Estimated by a model fitted to DFT

diamond cubic elemental silicon, (La_Si + Naᵢ) complex by surrogate HSE06 hybrid DFT (remark: shallow levels aren't counted) → transition level below conduction band (+2/+1) 0.95 eV
monoclinic zirconium oxide (P2₁/c, no. 14), (In_Zr + Te_O) complex by ML-predicted HSE06 hybrid DFT (remark: shallow levels aren't counted) → transition level below conduction band (+1/-1) 3.08 eV
HfO2 (Pca21), Ca on Hf's site next to Sr on Hf's site by ML-estimated HSE06 hybrid DFT (remark: shallow levels aren't counted) → transition level below conduction band (-2/-4) 4.27 eV
4H-carborundum, (As_Si + Pd_C) complex by ML-HSE06 hybrid DFT (remark: shallow levels aren't counted) → transition level below conduction band (+2/+1) 2.51 eV
alpha-aluminium oxide, (Cᵢ + Nᵢ) complex by surrogate HSE06 hybrid DFT (remark: shallow levels aren't counted) → transition level below conduction band (0/-1) 3.51 eV
bixbyite indium sesquioxide (Ia3̄, no. 206), (B_In + Fᵢ) complex by ML-estimated HSE06 hybrid DFT (remark: shallow levels aren't counted) → transition level below conduction band (0/-1) 1.1 eV
B4 zinc monoxide, (Nᵢ + Naᵢ) complex by ML-HSE06 hybrid DFT (remark: shallow levels aren't counted) → transition level below conduction band (+1/0) 1.4 eV